| compound | space group | method | predicted Eg [eV] |
|---|---|---|---|
| Ta2Mn2Al9Rh3 | P4/mmm | ML-DFT-r2SCAN | 0.00 |
| Li7PuIn7Sn | F-43m | ML-DFT-r2SCAN | 0.00 |